1. La3Al3V4Cr3Ge2Ir2 [P-62m]: ML-r2SCAN meta-GGA bulk modulus B0 97 GPa
2. intermetallic V4ZnGa3 [P-4m2]: ML-r2SCAN meta-GGA bulk modulus B0 121 GPa
3. intermetallic Cu2LiPt4Ga [P4/mmm]: ML-r2SCAN meta-GGA bulk modulus B0 193 GPa
4. barium gadolinium rhodium oxide Ba3GdRhO6 [Pc]: ML-r2SCAN meta-GGA bulk modulus B0 102 GPa
5. nickel aluminum telluride Ni5AlTe2 [C2/m]: ML-r2SCAN meta-GGA bulk modulus B0 44.4 GPa
6. Zr3Sc4Al2Ga2Ni10 [Cm]: ML-r2SCAN meta-GGA bulk modulus B0 140 GPa
7. BaRu4V2O12 [Cm]: ML-r2SCAN+U bulk modulus B0 151 GPa
8. KF·4H2O [P21/c]: ML-r2SCAN+rVV10 bulk modulus B0 21.6 GPa
9. thallium calcium manganese oxide Tl2CaMnO6 [R3]: ML-r2SCAN+U bulk modulus B0 136 GPa
10. intermetallic YZn4Pd8 [I4/mmm]: ML-r2SCAN meta-GGA bulk modulus B0 145 GPa
11. yttrium lithium telluride YLi5Te8 [I-4]: ML-r2SCAN+rVV10 bulk modulus B0 29.2 GPa
12. Mg5C4N [P-4m2]: ML-r2SCAN meta-GGA bulk modulus B0 103 GPa
13. copper tantalum sulfide Cu2Ta3S6 [Cmcm]: ML-r2SCAN meta-GGA bulk modulus B0 107 GPa
14. intermetallic CaLaPt4 [R-3m]: ML-r2SCAN meta-GGA bulk modulus B0 150 GPa
15. Rb5As2SF21 [P1]: ML-r2SCAN meta-GGA bulk modulus B0 14.3 GPa
16. Tm4O4(BO3)Cl [P21/c]: ML-r2SCAN meta-GGA bulk modulus B0 132 GPa